ML-DFT-r2SCAN gives NbNi3 on 6H-SiC(0001) an energy per unit interface area of 1.54 J m-2.
ML-DFT-r2SCAN gives RaZrO3 (Pnma) a mean linear CTE at 300 K of 8.2 10⁻⁶/K.
ML-r²SCAN+rVV10 with HSE06 band edges predicts that a Nb(110) coating on Sr-terminated SrZrO3(101) has an n-type Schottky barrier height of 0.84 eV.
ML-HSE06 with spin–orbit coupling predicts that the Ge/AlxGa1−xAs (x = 0.4375) heterojunction on a (001) GaP substrate (remark: this method failed a lab check) has a conduction band offset Ec(Al0.4375Ga0.5625As) − Ec(Ge) of 0.01 eV.
ML-r²SCAN+rVV10 gives Sr2Mg6Ag5Sb5Mo2 (Imm2) an E_form of -0.35 eV/atom.
ML-r²SCAN+rVV10 predicts that C15H12Os2O6 (R-3c) has a me* of 6.6 m_e.
ML-DFT-r2SCAN predicts that Ta2Nb3Ru (Cmmm) has a plasma frequency of 5.90 eV.
ML-DFT-r2SCAN predicts that an amorphous SiO2/HfO2 gate stack with 75% Ni–25% C oxide dipole layer (remark: a learned potential made the glass; this method failed a lab check; the HfO2 is largely crystalline) has a threshold-voltage change (ΔVTH) of -0.405 V.
ML-DFT-r2SCAN predicts that a dilute W solute in Al (Fm-3m) has a solution energy referenced to the solute's elemental chemical potential of -0.13 eV.
ML-r²SCAN+rVV10 predicts that the (001) surface of CoSc2Ge4 (Immm) has a specific surface energy of 1.30 J m-2.
ML-HSE06 with spin–orbit coupling predicts that the Al0.125Ga0.875As0.625Sb0.375/Al0.3125Ga0.6875As0.75Sb0.25 heterojunction on a (001) In0.5Al0.5As substrate (remark: this method failed a lab check) has a conduction band offset Ec(Al0.3125Ga0.6875As0.75Sb0.25) − Ec(Al0.125Ga0.875As0.625Sb0.375) of 0.10 eV.
ML-r²SCAN+rVV10 gives amorphous Sn54Si36Ga6La4 oxide (remark: a learned potential made the glass) a Young's modulus of elasticity of 91 GPa.
ML-r²SCAN+U+rVV10 gives LiCuMnCl4 (Imma) an E_form of -1.44 eV/atom.
an ML model of the study of a defect (r²SCAN, against HSE06's band edges) gives a phosphorus atom occupying a sulfur lattice site (P(S)) in In4GeS4 (Pa-3) (remark: further charges may be stable) a mid-gap defect formation energy in the most favourable chemical-potential limit of 1.18 eV.
ML-r²SCAN+rVV10 predicts that F-43m GaSb(100) grown on F-43m CdSe(110) (remark: this method failed a lab check) has an interfacial work of separation of 0.83 J m-2.
ML-DFT-r2SCAN predicts that HfAl3 on AlAs(001) has an energy per unit interface area of 1.10 J m-2.